Estimates, from a fitted model

For each compound: ML-estimated bandgap [eV]; ML-estimated high-frequency dielectric constant; ML-estimated dielectric constant
Mo0.02W0.98S2 2.07 11 11.2
CrY3O6H3 2.26 4.0 13.3
ZnAs3AgSe6 1.46 10 20.3
Cr2Br2O7 1.80 4.4 6.7
CoO3 1.42 6.3 7.7
Cu0.95Ag1.05ZnSnS4 1.57 6.9 10.0
I41/amd Lu0.58Ce0.42VSe4 0.74 9 13.9
NiNCl3O2 2.99 3.2 4.35